ML-r2SCAN+U gives magnesium cobalt manganese oxide (Mg3Co3MnO8) (No. 166) an ω_max of 668 1/cm. ML-r2SCAN predicts that the Ca-Ni-Ga compound CaNi4Ga8 (No. 139) has an interband contribution to ε_2 at 5 eV of 10.9. ML-r2SCAN predicts that FrHfS2F (No. 65) has a DOS effective mass m_d* of the conduction band of 1.21 m0. ML-r2SCAN predicts that Sr2Nb2GaBO10 (No. 14) has a F_vib(50 K) of 74.4 meV atom⁻¹. ML-r2SCAN + SOC predicts that potassium calcium aluminum fluoride (KCaAl2F9) (No. 20) has a SOC-induced conduction-band spin splitting of 0.0 meV. ML-r2SCAN gives the Ba-Ca-Zn compound Ba3CaZn2 (No. 99) a net spin moment of 0.014 μ_B/atom. ML-r2SCAN gives U4Si2Ge2TeAs2Se (Pmm2) a Debye temperature θ_D of 291 K. ML-r2SCAN+rVV10 predicts that glassy Ge–Te–Se (28 at.% Ge, 52 at.% Te and 20 at.% Se) (remark: a learned potential made the glass) has a mean coordination number (MCN) of 2.6. ML-HSE06 predicts that SnSb12Pb2Cl6O18 (No. 14) has an estimated direct band gap of 3.23 eV. ML-r2SCAN predicts that Ho3TaBiPO11 (No. 11) has an energy spacing of the two uppermost valence bands of 0.014 eV. ML-r2SCAN predicts that YTiIn2Ag2Au2 (No. 166) has a bulk modulus B of 100 GPa. ML-r2SCAN+rVV10 shifted to the HSE06 gap predicts that sodium magnesium zinc phosphide (Na2MgZnP2) (No. 187) has a birefringence at 589 nm of 0.38. ML-HSE06 predicts that C substituting for Se in bismuth ruthenium selenide (BiRuSe) (No. 14) (remark: further charges may be stable) has a (0/-1) charge transition level below the CBM of 0.35 eV. ML-r2SCAN predicts that radium lanthanum zinc oxide (RaLa2ZnO5) (No. 140) has a volume per atom of 15.5 Å3/atom. ML-r2SCAN predicts that Y2Pd3Al (Fmmm) has a R at the reflectance dip of 40.3 %. ML-r2SCAN predicts that Zr5Ga3Ge4B3Mo9 (No. 189) has a cohesion energy calculated with SO coupling of 5.57 eV per atom.